README: all listed values are machine-learned estimates of what the stated method would give and should not be cited as calculations or measurements. Some random noise has been added.

With the ML-estimated HSE06 functional, the pair binding strength (energy by which the neutral pair lies below its separate neutral constituents) for vanadium substituting for Si and Li on the Si sublattice on neighbouring sites in SiC (F-43m) works out to about 2.77 eV.
In the ML-estimated HSE06 description of litharge-type SnO containing an interstitial C atom and Ti on the Sn sublattice as nearest neighbours, the pair binding energy (energy of the isolated neutral defects minus that of the neutral pair) is 1.5 eV.
For the neutral-state binding energy of zinc-blende ZnSe containing substitutional Ba on the Zn site and the Li-on-Zn substitution as nearest neighbours, ML-estimated HSE06 yields 0.8 eV.
If you need the pair dissociation energy (energy needed to split the neutral pair into isolated neutral defects) for Br substituting for O in the first coordination shell of Bi occupying one Zn site in ZnO (P63mc), ML-estimated HSE06 gives about -0.6 eV.
